molybdenum technetium sulfide (Mo8TcS15) (space group P3m1), (0001) surface
functional: ML-r²SCAN+rVV10
surface energy γ: 0.19 J m⁻²

Mg2Ga7 intermetallic (space group C2/m), (100) surface
functional: ML-r2SCAN
surface energy γ: 0.54 J m⁻²

thallium strontium rhodium oxide (TlSr3RhO6) (space group R-3c), (10-14) surface
functional: ML-r2SCAN
surface energy γ: 1.12 J m⁻²

CaI2·6H2O (space group P321), (01-11) surface
functional: ML-r2SCAN
surface energy γ: 0.15 J m⁻²

Hf3Pb (space group Pmn21), (010) surface
functional: ML-r²SCAN+rVV10
surface energy γ: 1.62 J m⁻²

chromium vanadium oxide (Cr2VO6) (space group P4_2/mnm), (100) surface
functional: ML-r2SCAN
surface energy γ: 1.05 J m⁻²

gallium oxide (Ga2O5) (space group I4/m), (310) surface
functional: ML-r²SCAN+rVV10
surface energy γ: 0.66 J m⁻²

Mg3Sc5Hg2As5Se5 (space group Cm), (010) surface
functional: ML-r²SCAN+rVV10
surface energy γ: 0.81 J m⁻²

Mg3Sn3Si3Pb (space group R3), (0001) surface
functional: ML-r2SCAN
surface energy γ: 0.52 J m⁻²

Cu3Fe intermetallic (space group P6_3/mmc), (0001) surface
functional: ML-r2SCAN
surface energy γ: 1.61 J m⁻²

BaMn2Hf9 intermetallic (space group P4/mmm), (203) surface
functional: ML-r2SCAN
surface energy γ: 1.34 J m⁻²

Ca3BiHfTaO9 (space group P2_1/c), (11-2) surface
functional: ML-r2SCAN
surface energy γ: 1.02 J m⁻²

Zr2Ag2In intermetallic (space group P4/mbm), (100) surface
functional: ML-r2SCAN
surface energy γ: 1.42 J m⁻²

strontium zinc oxide (Sr2Zn3O5) (space group Amm2), (010) surface
functional: ML-r2SCAN
surface energy γ: 0.99 J m⁻²

lanthanum vanadium oxide (LaV2O5) (space group I2_13), (301) surface
functional: ML-r2SCAN
surface energy γ: 1.04 J m⁻²

strontium scandium oxide (Sr2ScO3) (space group I4mm), (102) surface
functional: ML-r²SCAN+rVV10
surface energy γ: 0.82 J m⁻²